crystal	space group	system	theory	surface energy γ [J m-2]
RuNb₃Se₆(0001) surface	#182	-	ML-r2SCAN+rVV10	0.85
Sr6V7N14	P-1	(-231) surface	ML-r2SCAN	1.04
Rb2HgCd2Te4	Ibam	(011) surface	ML-r2SCAN+rVV10	0.32
perovskite InCrO₃(121) surface	-	-	ML-r2SCAN	1.58